Calculated results with some random noise added

According to approximate HSE, a substitutional Mg impurity at the Hf site neighboring a Li interstitial defect in m-HfO2 (remark: the host may rearrange around Mg_Hf–Li_i(+1)) has a charge-state transition level (+/-) referenced to the VBM of 1.11 eV.
At the approximate HSE level, a substitutional N impurity at the S site neighboring a substitutional Nb impurity at the W site in 2H-WS2 (P63/mmc) shows a charge-state transition level (0/-) referenced to the VBM of 0.11 eV.
According to approximate HSE, an aluminum–arsenic divacancy in zinc-blende AlAs (F-43m) has a charge-state transition level (+/0) referenced to the VBM of 1.27 eV.
According to approximate HSE, a substitutional W impurity at the In site neighboring a Zn-on-Ga antisite defect in ZnGaInO4 (P2/m) (an ordered alloy) has a binding energy of the complex for W_In^{••} + Zn_Ga′ → (W_In–Zn_Ga)^{•} (> 0 is attractive) of 0.52 eV.